Q: What does ML-r²SCAN+rVV10 with HSE06 band edges give for R-3m Ca2PI(0001) on F-43m ZrCoBi(100)?
A: The valence offset (film less substrate) is -0.94 eV.

Q: What does ML-r2SCAN give for MgRh2Sn (P4/mmm)?
A: The formation energy is -0.60 eV/atom.

Task: estimate the ML-r²SCAN+rVV10 result for amorphous ZrO2-La2O3-SiO2-TiO2 (19.1 mol% SiO2, 14.6 mol% TiO2 and 12.4 mol% La2O3, balance ZrO2) (remark: a learned potential made the glass).
Answer: formation energy -3.54 eV/atom

Q: What does ML-r²SCAN+U+rVV10 give for Mg2F7 (C2/c)?
A: The estimated band gap is 2.04 eV.